ML-r²SCAN+rVV10 predicts that the interface between V (110) and bixbyite-structured In₂O₃ (110) has a spacing of 1.01 Å.
ML-r²SCAN+rVV10 gives the interface between Al (111) and B-ended NbB₂ (0001) a spacing of 1.99 Å.